Throughout this document, values are a machine-learned model's estimates of what the named functional would produce, not calculations or measurements. Some random noise has been added.

The surrogate r2SCAN+rVV10 value of the work of separation after relaxation for the W(110)/ZrC(110) stack with O at a coverage of 0.56 ML between the layers (remark: this method has passed no lab check, and failed one on pairs that react) is 2.50 J m⁻².
The work of separation (relaxed, with the impurity staying on whichever surface gives the lower energy) that surrogate r2SCAN+rVV10 assigns to Ba(110) on MgSiN2(100) with 6.2 atoms of H per square nanometre where the two meet (remark: this method failed its lab check) is 1.81 J m⁻².
Modelling the Ta(110)/MgAl2O4(001) stack with 4.6 atoms/nm² of N between the layers (remark: this method failed a lab check: a work of adhesion's change between two substrates) with surrogate r2SCAN+rVV10, one finds that the relaxed work of separation (impurity left on the energetically preferred surface) is 0.71 J m⁻².
Checked the surrogate r2SCAN+rVV10 relaxed work of separation (cost per unit area of detaching the film, with the impurity on the more favourable face) for TiAl(101) on Hf-terminated SrHfO3(010) with an amount of Al equivalent to 3/4 ML trapped beneath the film (remark: this method failed a lab check: a work of adhesion's change between two substrates) and got about 1.2 J m⁻².
Within the surrogate r²SCAN approximation, the work of separation (relaxed separated slabs minus the joined interface, per unit area, with the impurity on its preferred side) for Ta-terminated tungsten carbide-type TaN(0001) covered first with Cl at 0.67 monolayer coverage and then with Cu(111) (remark: not checked against measurements) takes the value about 0.3 J m⁻².
When an interface holding Mn at a dose of 1.3e15 cm^-2 between Rh(001) and PtCoO2(01-12) (remark: this method has passed no lab check, and failed one on pairs that react) is treated with surrogate r2SCAN+rVV10, the work of separation after relaxation is about 4.1 J m⁻².
Surrogate r²SCAN predicts the relaxed adhesion energy (work per area to split the interface, minimized over which surface keeps the impurity) for the Ni(001)/β-gallia-type Ga2O3(010) interface with 11.6 atoms of O per square nanometre (remark: not checked against measurements) to be 1.3 J m⁻².
This section concerns a film of Cr(110) on Ta2C(0001) with 3.3 atoms of P per square nanometre at the interface (remark: not checked against measurements), whose work of separation (relaxed, with the impurity staying on whichever surface gives the lower energy) in surrogate r²SCAN is 3.9 J m⁻².
In surrogate r2SCAN+rVV10, the work of separation associated with a layer of Al(111) on a substrate of β-silicon nitride-type Si3N4(10-10) with 3.4 atoms of B per square nanometre sandwiched between them (remark: this method failed its lab check) is 2.51 J m⁻².
For RuAl(110) on ScB2(10-11) with S at 0.21 monolayer coverage trapped beneath the film (remark: not checked against measurements), the work of separation after relaxation at the surrogate r²SCAN level of theory is about 1.07 J m⁻².
In the case of a film of In(101) on ZrC(001) with an amount of F equivalent to 1.08 ML at the interface (remark: not checked against measurements), the work of separation (relaxed separated slabs minus the joined interface, per unit area, with the impurity on its preferred side) from surrogate r²SCAN is about 1.3 J m⁻².
The interfacial work of separation for the In(101)/Mo2N(100) stack with 13.4 N atoms per square nanometre between the layers (remark: this method has passed no lab check, and failed one on pairs that react), according to surrogate r2SCAN+rVV10, is about 0.3 J m⁻².
[surrogate r2SCAN+rVV10] The relaxed work of adhesion for an interface holding P at 2/3 monolayer coverage between In(101) and Mo2C(111) (remark: this method has passed no lab check, and failed one on pairs that react) is about 1.4 J m⁻².
Modelling TiN(001)/WSi2(001) with 1.2e15 Cl atoms per square centimetre between film and substrate (remark: this method has passed no lab check, and failed one on pairs that react) with surrogate r2SCAN+rVV10, one finds that the relaxed separation work is 2.89 J m⁻².
Estimated relaxed film-substrate work of separation for a film of In(101) on B-terminated VB2(0001) with an amount of O equivalent to 1 ML at the interface (remark: not checked against measurements) (surrogate r²SCAN): 0.8 J m⁻².
For the relaxed separation work (lower of the values for leaving the impurity on the film or on the substrate) of Pd(001) bonded to RuO2(110) with C at 9.2 atoms per nm² in between (remark: this method has passed no lab check, and failed one on pairs that react), surrogate r2SCAN+rVV10 yields 2.25 J m⁻².
If surrogate r2SCAN+rVV10 is used for an overlayer of Ag(111) on Ti-terminated Ti5Si3(0001) with an amount of O equivalent to 3/4 ML at the buried interface (remark: this method has passed no lab check, and failed one on pairs that react), the resulting film-substrate work of separation (including relaxation, with the impurity remaining on the surface where it is more stable) is about 0.8 J m⁻².
